Estimated by a model fitted to DFT

A complex of Co in an interstitial position and substitutional S (Co_{i}–S_{Ge}) in diamond-cubic Ge [Fd-3m] was studied in ML-estimated HSE, where its binding energy (positive if they attract) (between neutral defects) equals 0.74 eV.